However they are worded, all statements below give machine-learned estimates of the named method's results, not calculations or measurements. Some random noise has been added.

Next is an extra Fe atom between lattice sites in the interfacial region of WSi2 (MoSi2 type)/Ge(110) (remark: an idealized interface), where ML-predicted r2SCAN puts the dopant segregation energy at about -3.11 eV.
With exchange and correlation described by ML-predicted r2SCAN, the interfacial segregation energy for substitutional Sb at the interface of a-Si0.6Ca0.4O1.16N0.29 on SiGe(100) (remark: an idealized interface; a learned potential made the glass) is -0.7 eV.
ML-predicted r2SCAN interface segregation energy (lowest-energy interface site minus semiconductor bulk site) for Ni at an interstitial site at the interface that SiGe(110) forms with Li (bcc) (remark: an idealized interface): -0.7 eV.
The ML-predicted r2SCAN functional places the segregation energy (energy change on moving the dopant from inside the semiconductor to its most stable interface site) for the Hf interstitial placed at the a-Al0.9Mg0.1O1.45-on-SiGe(100) interface (remark: an idealized interface; a learned potential made the glass) at about -3.5 eV.
Going by ML-predicted r2SCAN, the energy of segregation (dopant at the optimal interface site minus dopant in the semiconductor) for the Ru interstitial sitting between the CuAl2 (relaxed from COD 9012196) film and the Si(100) surface (remark: an idealized interface) should be -2.6 eV.
Turning to Mg occupying one Si site at the interface between Pb and Si(111) (remark: an idealized interface), the ML-predicted r2SCAN segregation energy per atom (most stable interface position minus a position inside the semiconductor) amounts to -1.5 eV.
What does ML-predicted r2SCAN give for the segregation energy (final minus initial energy as the dopant leaves the semiconductor interior for the best interface site) of the O_i defect sitting between the ScZn film and the Si(100) surface (remark: an idealized interface)? -1.3 eV.
In the ML-predicted r2SCAN description of one F atom in an interstitial position where V3Ge meets Ge(110) (remark: an idealized interface), the best-site segregation energy is about -1.2 eV.
Density functional theory with ML-predicted r2SCAN puts the segregation energy for the Ni interstitial at the interface that Si(111) forms with Pt2Ge (Fe2P type) (remark: an idealized interface) at -1.44 eV.
At the ML-predicted r2SCAN level, the dopant segregation energy for Zn substituting for Si at the boundary between SiGe(110) and a film of Ca5Ge3 (remark: an idealized interface) is -1.42 eV.
For the segregation energy (final minus initial energy as the dopant leaves the semiconductor interior for the best interface site) of the Co interstitial at the Lu3Si5 (AlB2 type with ordered vacancies)/Ge(110) interface (remark: an idealized interface), ML-predicted r2SCAN yields about -1.5 eV.
